{"compound": "Ti2SnO6", "space_group": "P2/c", "system": "neutral Sn vacancy, Sn-rich", "method": "ML-r²SCAN", "ΔEf [eV]": 9.94}
{"compound": "CaNi(CO3)2", "space_group": "R-3", "system": "neutral Ca vacancy, Ca-rich", "method": "ML-r²SCAN+U", "ΔEf [eV]": 10.96}
{"compound": "tetragonal germanium dioxide", "space_group": "P42/mnm, No. 136", "system": "neutral oxygen-site vacancy, oxygen-rich environment", "method": "ML-r²SCAN", "ΔEf [eV]": 5.05}
{"compound": "monoclinic C8 Ce2 N4 Sc5 Zr5", "space_group": "P21/m, No. 11", "system": "neutral nitrogen-site vacancy, nitrogen-rich environment", "method": "ML-r²SCAN", "ΔEf [eV]": 3.36}
{"compound": "triclinic Ge6 Ir1 Pt1 S2", "space_group": "P-1, No. 2", "system": "neutral platinum-site vacancy, platinum-rich environment", "method": "ML-r²SCAN", "ΔEf [eV]": 2.96}
{"compound": "monoclinic Cu1 Fe1 O12 V4", "space_group": "C2, No. 5", "system": "neutral vanadium-site vacancy, vanadium-rich environment", "method": "ML-r²SCAN", "ΔEf [eV]": 8.33}
{"compound": "rhombohedral Ni3 Si1 Ta2", "space_group": "R-3m, No. 166", "system": "neutral silicon-site vacancy, silicon-rich environment", "method": "ML-r²SCAN", "ΔEf [eV]": 3.46}
{"compound": "rhombohedral Ge2 Nd1 Pt2", "space_group": "R-3m, No. 166", "system": "neutral germanium-site vacancy, germanium-rich environment", "method": "ML-r²SCAN", "ΔEf [eV]": 1.26}